# Neural-network predictions for materials that may not exist

Mg2Hf3Cu5(0 1 -1) surface [P1] by ML-PBEsol => γ_surf 1.68 J/m^2
Hg3SiSe2F6 [P-3m1] by an ML model of an optimally tuned hybrid with spin-orbit coupling => estimated energy gap 4.96 eV
Ba4Zr6Tl2Ru3F46 [P1] by ML-HSE06 => estimated energy gap 2.69 eV
Ta (110) (Im-3m)/Ag2BaSnS4 (010) (I222) contact by ML-r²SCAN+rVV10 with HSE06 band edges (remark: this method failed a lab check) => barrier height Φ_Bn 0.89 eV
B-Al-O-N glass (cation ratio B:Al = 64:36, N/(N+O) = 0.21) by ML-r²SCAN with HSE06's shift (remark: a learned potential made the glass; this method failed a lab check) => estimated E_Tauc 5.62 eV
Mn3Co3AsN(1 1 0) surface [Cmcm] by ML-r2SCAN => electron work function 4.08 eV
amorphous As58Mg30Sc12 oxide by ML-r2SCAN (remark: a learned potential made the glass) => formation energy -2.40 eV/atom
TaGe2/H-terminated diamond (001) Schottky junction by ML-r²SCAN with HSE06 band edges (remark: this method failed a lab check) => barrier height Φ_Bn 4.91 eV
WMoTeSe3 [P-6m2] by ML-r²SCAN+rVV10 => formation energy from the elements -0.53 eV/atom
Hg2SiSe4 [Pnma] by ML-HSE06 => ion-clamped dielectric constant 7.38
Cs2PtTe2 [Immm] by ML-r²SCAN+rVV10 => estimated energy gap 1.14 eV
Ag2Zn3Pd3 [P-4m2] by ML-r2SCAN => bulk modulus 136 GPa
YbMn2 [P63/mmc] by ML-PBEsol + SOC => resistivity ρ at 300 K 102 μΩ-cm
(Ac,Al)O_x-inserted amorphous SiO2/HfO2 (inserted cations: 50% Ac, 50% Al) by ML-r2SCAN (remark: a learned potential made the glass; this method failed a lab check; the HfO2 is largely crystalline) => V_th shift -0.337 V
SrMg2Al [Cmcm] by ML-vdW-DF3-opt2 => formation energy from the elements -0.12 eV/atom
SiO2/HfO2 (amorphous, oxide dipole layer with Pa/Ta = 50/50, Pa + Ta dose: 3.6×10¹⁴ atoms/cm²) by ML-r2SCAN (remark: a learned potential made the glass; this method failed a lab check; the HfO2 is largely crystalline) => V_th shift -0.208 V
Ca2CuO2I2 [I4/mmm] by ML-r²SCAN+rVV10 => formation energy from the elements -2.00 eV/atom
Ge-O-N glass (N/(N+O) = 0.37) by ML-r2SCAN (remark: a learned potential made the glass) => formation energy -1.46 eV/atom
(Sr,V)O_x-inserted amorphous SiO2/HfO2 (inserted cations: 75% Sr, 25% V) by ML-r2SCAN (remark: a learned potential made the glass; this method failed a lab check; the HfO2 is largely crystalline) => V_th shift -0.917 V
NiTi3Te6(0001) surface [R-3] by ML-RPBE => RPBE adsorption energy of OH 0.41 eV
Cu2Si5Ir3Rh5 [Fmm2] by ML-r2SCAN => formation energy from the elements -0.64 eV/atom
Mg2ZrO4 [R-3], Al(Mg) center by an ML model of the study of a defect (r²SCAN, against HSE06's band edges) (remark: further charges may be stable) => defect formation energy at mid-gap under the most favorable growth conditions -1.14 eV
Bi [R-3m], gallium dissolved at low concentration by ML-r²SCAN+rVV10 => ΔH_sol (elemental solute reference) 0.59 eV
Sc3MnNbFe2Os2 [Immm] by ML-r2SCAN => plasma energy 2.45 eV